Note: every value here is a machine-learned estimate of the named method's result; none was calculated or measured. Some random noise has been added.

Next is the Au(001)-on-CrB-type VB(111) interface carrying S at a coverage of 0.67 ML (remark: this method has passed no lab check, and failed one on pairs that react), where ML-estimated r2SCAN+rVV10 puts the work of adhesion (energy per area to part the interface into relaxed surfaces, leaving the impurity where the energy is lower) at 0.7 J/m2.
Based on ML-estimated r2SCAN+rVV10, the relaxed interfacial work of separation for W(110) on WSi2(110) (molybdenum disilicide structure) with 12.0 atoms of Mg per square nanometre between them (remark: this method has passed no lab check, and failed one on pairs that react) is estimated at 3.1 J/m².
For a complex of one Nb atom in place of a host W atom and H at an interstitial site at nearest-neighbour separation in bulk 2H-WSe2, the neutral complex binding energy at the ML-estimated HSE06 level of theory is 1.9 eV.
Result for SiGe, ordered as zinc blende (the real alloy is random) with the Hf-on-Ge substitution sitting right next to substitutional Zr on the Ge site, ML-estimated HSE06 level, pair binding strength (energy by which the neutral pair lies below its separate neutral constituents): about 0.7 eV.
The ML-estimated r2SCAN functional places the segregation energy (minimum dopant energy over interface sites minus its energy within the semiconductor) for the H_i defect at the SiGe(110) face beneath a layer of ScGe (remark: an idealized interface) at about -1.39 eV.
